Estimated by a model fitted to DFT

formula, symmetry, system, method, remark, result
sinoite (disilicon dinitride oxide), -, vacancy–sodium defect pair (V_O–Na_i), estimated hybrid DFT (HSE06), -, binding energy of the complex (positive = bound) for V_O× + Na_i′ -> (V_O-Na_i)′ 2.26 eV
cubic scandium sesquioxide, -, carbon–magnesium defect pair (C_O–Mg_Sc), estimated hybrid DFT (HSE06), -, binding energy of the complex (positive = bound) for C_O•••••• + Mg_Sc′ -> (C_O-Mg_Sc)••••• 2.34 eV
SiC, P63mc, "As migration by the interstitial mechanism, 4H, charge -1", ML-hybrid DFT (HSE06), -, migration barrier 1.85 eV
zinc-blende aluminium arsenide, "F-43m, cubic", vacancy–vacancy defect pair (V_As–V_As), ML-estimated hybrid DFT (HSE06), shallow levels aren't counted, E(+2/0) - E_VBM 0.89 eV
beta-gallium sesquioxide, "C2/m, monoclinic", lithium–tantalum defect pair (Li_Ga–Ta_Ga), ML-hybrid DFT (HSE06), -, binding energy of the complex (positive = bound) for Li_Ga× + Ta_Ga•• -> (Li_Ga-Ta_Ga)•• 0.57 eV
wurtzite aluminium nitride, -, lanthanum–sulfur defect pair (La_Al–S_N), estimated hybrid DFT (HSE06), shallow levels aren't counted, E(+2/+1) - E_VBM 0.19 eV
alpha-aluminum(III) oxide, -, chlorine–tantalum defect pair (Cl_O–Ta_Al), estimated hybrid DFT (HSE06), shallow levels aren't counted, E(+2/+1) - E_VBM 5.14 eV
A-lanthanum sesquioxide, -, hafnium–sulfur defect pair (Hf_La–S_O), ML-estimated hybrid DFT (HSE06), -, binding energy of the complex (positive = bound) for Hf_La′ + S_O× -> (Hf_La-S_O)′ 0.8 eV
cubic diindium trioxide, -, carbon–copper defect pair (C_O–Cu_i), estimated hybrid DFT (HSE06), -, binding energy of the complex (positive = bound) for C_O•• + Cu_i• -> (C_O-Cu_i)••• -0.03 eV
calcium difluoride (CaF2), "Fm-3m, cubic", beryllium–oxygen defect pair (Be_Ca–O_i), ML-hybrid DFT (HSE06), -, binding energy of the complex (positive = bound) for Be_Ca× + O_i× -> (Be_Ca-O_i)× 0.73 eV
α-quartz SiO2, P3221, Ga on Si's site next to Y on Si's site, estimated hybrid DFT (HSE06), -, binding energy of the complex (positive = bound) for Ga_Si′ + Y_Si′ -> (Ga_Si-Y_Si)′′ -1.15 eV
Ge, Fd-3m, "Pd migration by the vacancy mechanism, diamond-cubic, on Ge's site, paired with a vacancy of Ge, charge -1", ML-predicted DFT (r2SCAN), -, migration barrier 0.75 eV
hafnium(IV) oxide (HfO2), "P2_1/c, monoclinic", "bismuth diffusing interstitially, monoclinic, +1 charge state", ML-hybrid DFT (HSE06), -, migration barrier 2.08 eV
c-elemental silicon, -, palladium–copper defect pair (Pd_Si–Cu_i), surrogate hybrid DFT (HSE06), -, binding energy of the complex (positive = bound) for neutral defects 1.05 eV
rutile SnO2, P42/mnm, Cl on O's site next to Sr on Sn's site, ML-hybrid DFT (HSE06), -, binding energy of the complex (positive = bound) for Fermi energy at mid-gap 1.33 eV
2H-tungsten(IV) selenide, -, boron–scandium defect pair (B_W–Sc_W), ML-hybrid DFT (HSE06), -, binding energy of the complex (positive = bound) for B_W× + Sc_W× -> (B_W-Sc_W)× 1.12 eV